Surrogate-model predictions

ML-predicted r2SCAN+rVV10 predicts that BaCu2O2(001) deposited on NdOCl(001) has an interfacial work of separation of 0.6 J/m².